Surrogate-model predictions

compound  method  remark  result
Sr(001) on MoN(10−11) (δ-MoN structure)  ML-predicted r2SCAN+rVV10  this method has passed no lab check, and failed one on pairs that react  reversible work per unit area to separate the interface into two free surfaces 1.92 J m-2
tetragonal TiAl(001) grown on orthorhombic PtGe(001)  ML-predicted r2SCAN+rVV10  -  work per unit area to separate the interface into two free surfaces 3.85 J m-2
hexagonal Ti2GaC(0001) grown on kagome CoSn(0001)  ML-predicted r2SCAN+rVV10  -  work per unit area to separate the interface into two free surfaces 4.93 J m-2
Pd(001) coating on bismite-type Bi2O3(010)  ML-predicted r2SCAN+rVV10  this method failed a lab check: a work of adhesion's change between two substrates  reversible work per unit area to separate the interface into two free surfaces 1.11 J m-2
CrB-type TaB(010) grown on cubic Ar(111)  ML-predicted r2SCAN+rVV10  this method failed a lab check: work of separation  work per unit area to separate the interface into two free surfaces 0.31 J m-2
P21/c LaTaO4(011) on P63mc ZnO(11-20)  ML-predicted r2SCAN+rVV10  -  work per unit area to separate the interface into two free surfaces 0.87 J m-2
R-3m Sb2Te3(0001) on F-43m ZnTe(111)A  ML-predicted r2SCAN+rVV10  -  work per unit area to separate the interface into two free surfaces 0.35 J m-2
tetragonal CuAl2(110) grown on hexagonal SrAg5(0001)  ML-predicted r2SCAN+rVV10  -  work per unit area to separate the interface into two free surfaces 2.12 J m-2